Learned estimates of DFT results (not simulated directly)

ML-r2SCAN+rVV10 run on amorphous Si-Al-O-N (cation ratio Si:Al = 83:17, N/(N+O) = 0.74) (remark: a learned potential made the glass) finished: E_form = -1.54 eV/atom